Estimated by a model fitted to DFT

surrogate r2SCAN gives diffusion of O-site N via O vacancies in polar orthorhombic HfO2 (singly positive) a migration barrier of 1.41 eV.

estimated HSE06 gives S on O's site next to interstitial Cl in beta-Ga2O3 [C2/m] a binding energy (positive if they attract) (S_O(0) + Cl_i(+1) → S_O–Cl_i(+1)) of 0.29 eV.

estimated HSE06 gives the complex formed by F in an interstitial position and interstitial Zn (F_i–Zn_i) in zincite (OZn) a binding energy (positive if they attract) (F_i(-1) + Zn_i(+2) → F_i–Zn_i(+1)) of 1.45 eV.

ML-estimated HSE06 predicts that the complex formed by Mo-site Be and Mo-site Sr (Be_Mo–Sr_Mo) in 2H-MoS2 [P63/mmc, No. 194] has a binding energy (positive if they attract) (between neutral defects) of 2.02 eV.

estimated r2SCAN predicts that Br migration by the interstitial mechanism in CaF2 [Fm-3m] (fluorite-type, charge -1) has a migration barrier of 0.79 eV.

surrogate r2SCAN gives He diffusing interstitially in bixbyite In2O3 (doubly positive) a migration barrier of 1 eV.

estimated HSE06 gives the complex formed by C-site Se and Si-site vanadium in 4H-CSi a binding energy (positive if they attract) (Se_C(+2) + vanadium_Si(0) → Se_C–vanadium_Si(+2)) of 0.93 eV.

estimated r2SCAN gives diffusion of Ag-site N via Ag vacancies in fcc Ag a migration barrier of 0.62 eV.

ML-HSE06 predicts that the complex formed by O-site C and O-site Cl (C_O–Cl_O) in cubic O3Y2 has a binding energy (positive if they attract) (C_O(+1) + Cl_O(+1) → C_O–Cl_O(+2)) of 0.41 eV.

surrogate HSE06 gives K migration by the vacancy mechanism in Al2O3 [R-3c] (corundum, on Al's site, paired with a vacancy of Al, charge -5) a migration barrier of 2.59 eV.

surrogate HSE06 predicts that the complex formed by O-site P and N-site S (P_O–S_N) in N2OSi2 [Cmc21, No. 36] has a binding energy (positive if they attract) (P_O(0) + S_N(+1) → P_O–S_N(+1)) of 0.21 eV.

estimated HSE06 gives S on N's site next to Zr on Si's site in beta-Si3N4 [P63/m] a binding energy (positive if they attract) (S_N(-1) + Zr_Si(0) → S_N–Zr_Si(-1)) of 1.45 eV.